Estimated by a model fitted to DFT

pyrochlore Bi₂Ir₂O₇(100)/trigonal Sb₂Te(0001) was studied in ML-estimated r2SCAN+rVV10, where its work of separation equals 0.52 J/m^2.
Within ML-estimated r2SCAN+rVV10, Cmcm NiB(010) on I4/mmm In(110) is found to have a work of separation of 1.94 J/m^2.
Within ML-estimated r2SCAN+rVV10, rhombohedral Ti₅Al₂C₃(0001)/hexagonal TiB₂(101̄2) is found to have a work of separation of 4.71 J/m^2.
hexagonal BaAg₅(101̄0)/tetragonal CuAu(101) was studied in ML-estimated r2SCAN+rVV10, where its work of separation equals 2.03 J/m^2.
Within ML-estimated r2SCAN+rVV10, C15 ZrW₂(110)/tetragonal CoPt(101) is found to have a work of separation of 4.5 J/m^2.
hexagonal Na₃Sb(101̄0)/rhombohedral Sb₂TeSe₂(0001) was studied in ML-estimated r2SCAN+rVV10, where its work of separation equals 0.32 J/m^2.
Within ML-estimated r2SCAN+rVV10, Pm-3m LaPb3(100) on I41/a CaMoO4(101) (remark: this method failed a lab check: work of separation) is found to have a work of separation of 0.95 J/m^2.
Within ML-estimated r2SCAN+rVV10, orthorhombic RuGa₂(001)/cubic HfO₂(111) is found to have a work of separation of 0.86 J/m^2.
Within ML-estimated r2SCAN+rVV10, tetragonal MgF₂(100)/tetragonal Ca₃BN₃(110) is found to have a work of separation of 0.56 J/m^2.
cubic Sc₃InN(100)/hexagonal Nb₄AlC₃(0001) was studied in ML-estimated r2SCAN+rVV10, where its work of separation equals 2.99 J/m^2.
Within ML-estimated r2SCAN+rVV10, antifluorite Na₂Te(110)/rhombohedral KSmS₂(101̄4) is found to have a work of separation of 0.36 J/m^2.
rhombohedral PdCoO₂(011̄5)/cubic LaRh₂(111) was studied in ML-estimated r2SCAN+rVV10, where its work of separation equals 3 J/m^2.
P6/mmm YCu5(10-10) on Fm-3m HoAs(100) was studied in ML-estimated r2SCAN+rVV10, where its work of separation equals 1.85 J/m^2.
Within ML-estimated r2SCAN+rVV10, hexagonal WN(101̄0)/tetragonal Ta₂B(001) is found to have a work of separation of 4.24 J/m^2.
rock-salt InTe(100)/β′-NbRu(110) was studied in ML-estimated r2SCAN+rVV10, where its work of separation equals 2.16 J/m^2.
Within ML-estimated r2SCAN+rVV10, orthorhombic Ag₂SeO₄(001)/hexagonal InN(101̄0) is found to have a work of separation of 1.22 J/m^2.
cubic ScPd₃(111)/bcc Nb(111) was studied in ML-estimated r2SCAN+rVV10, where its work of separation equals 3.71 J/m^2.
hexagonal NiAs(101̄0)/hexagonal Li₃P(0001) was studied in ML-estimated r2SCAN+rVV10 (remark: this method failed a lab check: work of separation), where its work of separation equals 1.02 J/m^2.
Within ML-estimated r2SCAN+rVV10, the Bi(0001)/O-terminated PtCoO₂(0001) (delafossite structure) interface (remark: this method has passed no lab check, and failed one on pairs that react) is found to have a work of separation of 1.51 J/m^2.
Within ML-estimated r2SCAN+rVV10, orthorhombic AuSn₄(010)/orthorhombic RbO(011) (remark: this method failed a lab check: work of separation) is found to have a work of separation of 0.38 J/m^2.
Within ML-estimated r2SCAN+rVV10, CaCu5-type ThIr₅(101̄0)/cubic MgAu(110) is found to have a work of separation of 2.98 J/m^2.
Pbam Ru5Si3(110) on Pm-3m ZrRh3(110) was studied in ML-estimated r2SCAN+rVV10, where its work of separation equals 5.05 J/m^2.
tetragonal HfO₂(100)/rhombohedral ZnTiO₃(101̄4) was studied in ML-estimated r2SCAN+rVV10, where its work of separation equals 2.06 J/m^2.
cubic ScB₁₂(100)/fcc Pb(100) was studied in ML-estimated r2SCAN+rVV10, where its work of separation equals 1.27 J/m^2.